Surrogate-model predictions

| formula | method | remark | W_sep [J/m²] |
|---|---|---|---|
| cubic LaMg₂(111) grown on rhombohedral GeTe(112̄0) | ML-r2SCAN+rVV10 | this method failed a lab check: work of separation | 2.05 |